According to ML-DFT-r2SCAN, orthorhombic MgZnGaPtRh2 (space group Imma) has a Debye temperature θ_D of 365 K. At the ML-DFT-r2SCAN level, rhombohedral Mo2ZnC (space group R3m) shows a Debye temperature θ_D of 519 K. At the ML-r2SCAN+rVV10 level, monoclinic CsTl(SeO3)Cl2 (space group P2_1/c) shows a Debye temperature θ_D of 144 K. According to ML-DFT-r2SCAN, orthorhombic InFe2Al10 (space group Cmcm) has a Debye temperature θ_D of 533 K. According to ML-DFT-r2SCAN, tetragonal SrPt2Bi2 (space group P4/nmm) has a Debye temperature θ_D of 121 K. At the ML-r2SCAN+rVV10 level, monoclinic Y6GeSi2Te3 (space group C2/m) shows a Debye temperature θ_D of 313 K. At the ML-r2SCAN+rVV10 level, Ra2MgZrSe5 (space group Cmc21) shows a Debye temperature θ_D of 205 K. At the ML-r2SCAN+rVV10 level, monoclinic C2H4S12 (space group P2_1/c) shows a Debye temperature θ_D of 228 K. According to ML-DFT-r2SCAN, hexagonal ULaNi8B2 (space group P6/mmm) has a Debye temperature θ_D of 407 K. At the ML-DFT-r2SCAN level, La6GaNiBi2Pt4 (space group P-62m) shows a Debye temperature θ_D of 193 K. According to ML-r2SCAN+U+rVV10, triclinic TlSb2O2Cl7 (space group P-1) has a Debye temperature θ_D of 160 K. According to ML-r2SCAN+U, Cs3Mo6O2(TaO4)2(Ta2O7)4 (space group P-1) has a Debye temperature θ_D of 344 K. According to ML-r2SCAN+rVV10, tetragonal KTl15In6Bi6 (space group P4/mmm) has a Debye temperature θ_D of 102 K. According to ML-DFT-r2SCAN, tetragonal ScMnPtGe2 (space group I-4m2) has a Debye temperature θ_D of 285 K. According to ML-DFT-r2SCAN, monoclinic Cr2GePbS2O16 (space group P2_1) has a Debye temperature θ_D of 323 K. At the ML-DFT-r2SCAN level, orthorhombic Au2SnP (space group Pnma) shows a Debye temperature θ_D of 179 K. At the ML-DFT-r2SCAN level, tetragonal Ba6TiGe7Pt8Rh3 (space group P4/mmm) shows a Debye temperature θ_D of 203 K. According to ML-r2SCAN+rVV10, monoclinic CsY(SeO3)Cl2 (space group P2_1/c) has a Debye temperature θ_D of 214 K. According to ML-r2SCAN+rVV10, tetragonal HgMgS2 (space group P-4m2) has a Debye temperature θ_D of 218 K. At the ML-r2SCAN+rVV10 level, orthorhombic LaF3 (space group Pnnm) shows a Debye temperature θ_D of 351 K. At the ML-DFT-r2SCAN level, orthorhombic NiPtAl (space group Pnma) shows a Debye temperature θ_D of 325 K. According to ML-DFT-r2SCAN, trigonal ZrScCdPO7 (space group P31m) has a Debye temperature θ_D of 485 K. At the ML-DFT-r2SCAN level, MoMn4Ir (space group F-43m) shows a Debye temperature θ_D of 439 K. At the ML-r2SCAN+rVV10 level, triclinic C11H10N2O5 (space group P-1) shows a Debye temperature θ_D of 318 K.